Zr2I3Br [Pmn2_1], (120) facet
functional: ML-r2SCAN+D4
ionization potential (IP): 3.95 eV

YIn2S4 [R-3m]
functional: ML-r2SCAN+rVV10
K0: 34.6 GPa

silver niobate/lead titanate grown on SrTiO3(001)
functional: an ML model of a dielectric-dependent hybrid with spin–orbit coupling
remark: this method failed a lab check
valence-band offset (AgNbO3 minus PbTiO3): -0.23 eV

SrNi2S4 [Ibca]
functional: ML-hybrid DFT (HSE06)
clamped-ion dielectric permittivity ε(∞): 7.91